Estimates, from a fitted model

# ML-estimated θ_D [kelvin]; ML-estimated Young's modulus [GPa]; ML-estimated enthalpy of formation from the elements [eV/atom]; ML-estimated point of fusion [kelvins]
Pt₁₇S₁₅ = 243 106 -0.42 1568
K₃Pr₃Mg₈Ta₄O₂₄ = 471 178 -3.2 1976
CoFeSeO = 261 82 -0.8 1362
SrSnSb = 194 51 -0.75 1219
YCr₀.₃Re₁.₇SiC = 354 250 -0.50 2181
La₃Ni₂B₁.₉₆K₀.₀₄N₂.₉ = 325 163 -1.1 1803
tetragonal Ca₂Mn₂CuAs₂O₂ (space group I4/mmm) = 279 106 -1.5 1503
K₂LaNi₂Sn₃As₃ = 231 63 -0.60 1194
Mg0.7Pd1.25Sn0.3Sb (space group F-43m) = 232 87 -0.60 1193
cubic Hf₀.₉₄Zr₀.₀₆C₀.₉₃₅ (space group Fm3̄m) = 565 441 -1.1 3980
Mn3RhAl = 425 189 -0.35 1527
NbMoSr = 210 68 0.14 1448
Cu₂SnRh = 290 139 -0.25 1327
AgCdAsO₄ = 263 59 -1.3 1127
FeRh₂ = 413 266 -0.08 1789
SrGeAu = 218 75 -0.66 1297
B₆Fe₁₂Gd = 552 271 -0.28 1809
orthorhombic AuBi₂Mg (space group Pnma) = 126 37.4 -0.20 671
Al₀.₅₁H₀.₅Co₀.₄₉₅Ni₀.₄₉₅ = 554 229 -0.35 1334
Fe₀.₃₉Ni₀.₆₁ = 438 201 -0.08 1634
monoclinic NaAlPO₅ (space group P2₁/c) = 625 124 -2.9 1357
LaSiRh3 = 286 141 -0.8 1767
Ag1.08Mn0.93As0.9603N0.0297 = 213 69 -0.12 1138
Sr₈Ga₂₀.₃₄Si₂₅.₆₆ = 362 99 -0.26 1025
Cr₀.₂₅Mn₀.₇₅ = 434 190 -0.07 1543
Cu(NiS)₂ = 316 105 -0.40 1197
Te₁₆Pd₃Br₄ = 159 37.1 -0.22 752
Cr₄MgC₃ = 632 275 -0.15 1864
LiAlSn = 373 84 -0.26 966
LaAl₁.₅Ge₀.₅ = 362 124 -0.68 1728
LiCo₈Ge₈ = 461 227 -0.24 1266
CeNiAl2 = 330 119 -0.61 1434